Surrogate-model predictions

| compound | method | remark | work of separation [J m⁻²] |
|---|---|---|---|
| P4/mmm NbIr(110) on Ibam SiS2(110) | estimated r²SCAN+rVV10 | this method failed a lab check: work of separation | 1.23 |
| LaRu2(111) on a Ca3BiN(110) substrate | estimated r²SCAN+rVV10 | this method failed a lab check: work of separation | 1.86 |
| B13C2(0001) on a Pt3Ge(101) substrate | estimated r²SCAN+rVV10 | - | 4.12 |
| LaZn5(10-10) on a SnSe(010) (Cmcm) substrate | estimated r²SCAN+rVV10 | this method failed a lab check: work of separation | 1.31 |
| WC(10-10) on a PtGe(011) substrate | estimated r²SCAN+rVV10 | - | 2.41 |
| hexagonal BN(0001) on a monoclinic HfZrO4(102) [ferroelectric hafnia (210)] substrate | estimated r²SCAN+rVV10 | - | 0.39 |
| P6/mmm VB2(10-11) on R-3c Al2O3(0001) | estimated r²SCAN+rVV10 | this method failed a lab check: work of separation | 1.04 |
| TiSi2(010) (Cmcm) on a Cr2AlC(0001) substrate | estimated r²SCAN+rVV10 | - | 5.15 |
| Zr2Se(110) on a cubic CuI(110) substrate | estimated r²SCAN+rVV10 | this method failed a lab check: work of separation | 1.62 |
| R-3m Ba2NF(01-12) on Cccm SrGa2Te4(010) | estimated r²SCAN+rVV10 | - | 1.02 |
| I4/mmm RbAgO(110) on C2/m Al2O3(100) | estimated r²SCAN+rVV10 | - | 0.42 |
| P-3m1 Ta2C(0001) on Fm-3m SrO(100) | estimated r²SCAN+rVV10 | this method failed a lab check: work of separation | 1.04 |
| Fm-3m GdSb(100) on Pnma LaYO3(100) | estimated r²SCAN+rVV10 | this method failed a lab check: work of separation | 1.28 |
| V2AlC(0001) on a Nb5N6(10-10) substrate | estimated r²SCAN+rVV10 | - | 4.35 |
| Fm-3m Rh2P(100) on P-43m Cu3TaSe4(100) | estimated r²SCAN+rVV10 | this method failed a lab check: work of separation | 1.89 |
| YRh2(110) on a RuAl(100) substrate | estimated r²SCAN+rVV10 | - | 4.4 |
| P6/mmm AlB2(0001) on Cmcm YGe(010) | estimated r²SCAN+rVV10 | - | 2.66 |
| Sr2NBr(10-14) on a PbCl2(001) substrate | estimated r²SCAN+rVV10 | - | 0.69 |
| BaHI(001) on a HgCdTe2(100) [zincblende (110)] substrate | estimated r²SCAN+rVV10 | - | 0.15 |
| Ir(111) on a MoSi2(110) substrate | estimated r²SCAN+rVV10 | - | 5.17 |
| HoTl(110) on a La2Hf2O7(110) substrate | estimated r²SCAN+rVV10 | this method failed a lab check: work of separation | 1.21 |
| Au(111)/V-terminated V2AlC(0001) | estimated r²SCAN+rVV10 | this method has passed no lab check, and failed one on pairs that react | 4.22 |
| TiH2(101) on a Mg(0001) substrate | estimated r²SCAN+rVV10 | - | 1.79 |
| Fd-3m ZrW2(100) on Cmcm ZrSi2(010) | estimated r²SCAN+rVV10 | - | 5.34 |
| P-31m Ta2N(0001) on P-31c Ti3O(0001) | estimated r²SCAN+rVV10 | - | 7.18 |
| LaSeF(10-12) on a PbS(100) substrate | estimated r²SCAN+rVV10 | - | 0.79 |
| Ni(111) on an Os(10-11) substrate | estimated r²SCAN+rVV10 | - | 5.44 |
| Ti5Si3(10-10) on a TaB(001) substrate | estimated r²SCAN+rVV10 | - | 4.57 |
| Pm-3m Sr3BiN(110) on P4/mbm KAlF4(001) | estimated r²SCAN+rVV10 | - | 0.52 |
| ErMg(110) on a Pt2Ge(10-10) substrate | estimated r²SCAN+rVV10 | - | 3.94 |
| P4/mmm MnPt(101) on R-3c Ti2O3(11-20) | estimated r²SCAN+rVV10 | - | 2.33 |
| Pm-3m YZn(100) on P4/nmm WO3(001) | estimated r²SCAN+rVV10 | this method failed a lab check: work of separation | 3.15 |